These calculated values have been blurred a little, so none is exact

We ran approximate r2SCAN meta-GGA on Al migration by the vacancy mechanism in HfO2 (space group Pca21) (polar orthorhombic, on Hf's site, paired with a vacancy of Hf, charge -5) (remark: The guest and the vacancy have formal charges of one sign, so they may repel, and be kept together only by the definition) and found that its migration energy (Em) parallel to [0 0 1] is 1.99 eV.
We ran approximate HSE06 hybrid DFT on O on C's site in 3C-SiC (space group F-43m) and found that its (2+/+) defect level below the bottom of the conduction band is 0.16 eV.
When the In-Au pair (In_Si–Au_Si) in Si is calculated with approximate HSE06 hybrid DFT, the (-/2-) defect level above the top of the valence band is 2.02 eV.
When the Li-Sc pair (Li_i–Sc_Ga) in gallium nitride GaN is calculated with approximate HSE06 hybrid DFT, the pair binding energy (isolated defects minus complex) for neutral pair from neutral constituents is 0.17 eV.
When Fe on Ga's site next to S on O's site in beta-Ga2O3 (space group C2/m) is calculated with approximate HSE06 hybrid DFT, the pair binding energy (isolated defects minus complex) for (Fe_Ga-S_O)× formed from Fe_Ga× + S_O× is 0.21 eV.